ML-r2SCAN meta-GGA gives V_{Sr}^{×} in tetragonal SrZn2Ag4 in #139 (strontium-rich environment) a defect formation enthalpy ΔH_f of 2.19 eV.

ML-HSE06 hybrid DFT predicts that tetragonal Sr4Sn3MoO12 in #139 has a predicted bandgap energy of 2.00 eV.

ML-r2SCAN meta-GGA predicts that (V,Mo)O_x-inserted amorphous SiO2/HfO2 (inserted cations: 75% V, 25% Mo) (remark: a learned potential made the glass; this method failed a lab check; the HfO2 is largely crystalline) has a ΔV_th of -0.239 V.

an ML model of the study of adsorption in HSE06 (starting from r²SCAN's structures) gives a hexagonal SrAgGe(10-12) slab in #194 a HSE06 ΔE_ads(S) of -1.62 eV.

ML-r²SCAN with HSE06 band edges gives a VB2/SiGe(001) stack (remark: this method failed a lab check) an electron Schottky barrier of 0.69 eV.

ML-r²SCAN+rVV10 gives melt-quenched amorphous C-Hf-H (22 at.% Hf and 11 at.% H, balance C, density 2.265 g/cm³) (remark: a learned potential made the glass) a formation energy of -0.04 eV atom⁻¹.

ML-r²SCAN with HSE06 band edges gives a NbN/GaAs(001) stack (remark: this method failed a lab check) an electron Schottky barrier of 0.79 eV.

ML-r²SCAN+rVV10 gives tetragonal Mo3B2(201)/orthorhombic LaScO3(001) (remark: this method failed a lab check) a work of separation of 2.01 J/m^2.

ML-r²SCAN with HSE06 band edges predicts that CuTe on N-terminated diamond(111) (remark: this method failed a lab check) has an electron Schottky barrier of 0.75 eV.

ML-r²SCAN+rVV10 gives tetragonal Ti3GeTe8 in #123 (remark: without LO-TO splitting) a highest Γ-point phonon frequency of 269 cm-1.

ML-DD-RSH-CAM gives Ni_{Zn} in orthorhombic Cu2ZnGeSe2S2 in #31 (remark: further charges may be stable) a transition level ε(0/−1) measured from the VBM of 1.67 eV.

ML-r2SCAN meta-GGA gives the (10-10) surface of Be3LuN3 in P63/mmc a valence band maximum below the vacuum level of 4.07 eV.